Calculated results with some random noise added

At the approximate HSE06 level, the Ge_Al-Zn_Al complex in w-aluminum nitride shows a complex binding energy (Ge_Al^+ + Zn_Al^- ⇌ (Ge_Al-Zn_Al)^0, > 0 is attractive) of 0.14 eV.

According to approximate HSE06, the Si_Ga-O_i complex in beta-gallium(III) oxide (C2/m, No. 12) has a complex binding energy (Si_Ga^+ + O_i^0 ⇌ (Si_Ga-O_i)^+, > 0 is attractive) of 0.93 eV.

At the approximate HSE06 level, Nb on Hf's site next to interstitial F in monoclinic HfO2 (P21/c) (remark: Nb_Hf–F_i can rearrange into a lower defect; F_i can rearrange into a lower defect) shows a complex binding energy (Nb_Hf^+ + F_i^- ⇌ (Nb_Hf-F_i)^0, > 0 is attractive) of 0.32 eV.

At the approximate HSE06 level, the Mg_Zr-Nb_Zr complex in monoclinic zirconium dioxide (P21/c, No. 14) (remark: the host may rearrange around Mg_Zr–Nb_Zr(+2); the host may rearrange around Mg_Zr(+1)) shows a complex binding energy (Mg_Zr^+ + Nb_Zr^+ ⇌ (Mg_Zr-Nb_Zr)^2+, > 0 is attractive) of -0.01 eV.

At the approximate HSE06 level, the C_O-N_O complex in corundum (aluminum oxide) shows a complex binding energy (neutral defects, > 0 is attractive) of 2.91 eV.

At the approximate HSE06 level, the C_Ga-P_N complex in alpha-gallium(III) nitride (remark: C_Ga–P_N(+1) can rearrange into a lower defect; C_Ga–P_N can rearrange into a lower defect) shows a complex binding energy (C_Ga^+ + P_N^0 ⇌ (C_Ga-P_N)^+, > 0 is attractive) of 1.9 eV.

At the approximate HSE06 level, B on Si's site next to C on O's site in α-quartz SiO2 (P3221) shows a complex binding energy (B_Si^- + C_O^2+ ⇌ (B_Si-C_O)^+, > 0 is attractive) of 5.22 eV.

At the approximate HSE06 level, the F_O-F_O complex in zircon-type hafnium orthosilicate shows a complex binding energy (F_O^+ + F_O^+ ⇌ (F_O-F_O)^2+, > 0 is attractive) of -0.18 eV.